# ML estimates for real and hypothetical materials (not simulated directly)

We ran ML-r²SCAN on Cu as a dilute alloying solute in Al (aluminum) (P6<sub>3</sub>/mmc, #194) and found that its enthalpy of solution from the pure element is -0.01 eV. We ran ML-HSE06 + spin-orbit coupling on AlSb/Zn0.1875Cd0.8125Se on AlSb(110) (remark: this method failed a lab check) and found that its valence band offset ΔE<sub>v</sub> (positive if lower in Zn<sub>0.1875</sub>Cd<sub>0.8125</sub>Se) is 1.11 eV. When Ccce AuSn4(110) on I-42d CuGaTe2(110) is calculated with ML-r²SCAN+rVV10 with HSE06 band edges (remark: this method failed a lab check), the n-type barrier height is 0.86 eV. We ran ML-r²SCAN+rVV10 with HSE06 band edges on aluminum replacing tin in SnSr<sub>2</sub>Ge<sub>6</sub>Se<sub>4</sub>S<sub>10</sub> (P2, #3) (growth conditions giving the lowest defect formation energy) (remark: further charges may be stable) and found that its formation energy for E<sub>F</sub> in the middle of the band gap is 1.16 eV. We ran an ML model of the study of a defect (r²SCAN, against HSE06's band edges) on aluminum replacing scandium in Sc<sub>3</sub>YO<sub>6</sub> (P2<sub>1</sub>/m, #11) (remark: further charges may be stable) and found that its ΔH<sub>f</sub> of the defect at E<sub>F</sub> = E<sub>VBM</sub> + E<sub>g</sub>/2 in its most favorable growth limit is 0.62 eV. We ran ML-r²SCAN on NiAg<sub>2</sub>PO<sub>4</sub> (P-3m1, #164) and found that its bulk modulus B is 145 GPa. When Ti<sub>2</sub>Mg<sub>2</sub>Ca<sub>3</sub>O<sub>9</sub> (Pbcn, #60) is calculated with ML-PBE0, the ΔE<sub>f</sub> is -3.12 eV atom⁻¹. We ran ML-r²SCAN on AlGe<sub>2</sub>Sn<sub>2</sub>As (Imm2, #44) (temperature: 300) and found that its r2SCAN-BTE orientationally averaged lattice thermal conductivity at room temperature in the isotopically pure limit is 29.9 W m⁻¹ K⁻¹. When monolayer InSe in contact with Sb(0001) is calculated with ML-r²SCAN+rVV10, the unrelaxed work of separation W<sub>sep</sub> is 0.23 J m⁻². We ran ML-HSEsol on Mg16Hg7SnTe8Se16 (Pm) and found that its predicted band gap E<sub>g</sub> is 1.08 eV. We ran ML-r²SCAN+rVV10 on the Pt<sub>3</sub>Sn(111)–olivine-structured Mg<sub>2</sub>SiO<sub>4</sub>(100) interface (remark: this method failed a lab check) and found that its ideal work of separation is 1.09 J m⁻². We ran ML-r²SCAN on AlHg<sub>6</sub>Pd<sub>2</sub> (C2/m, #12) and found that its ω<sub>p</sub> is 5.72 eV.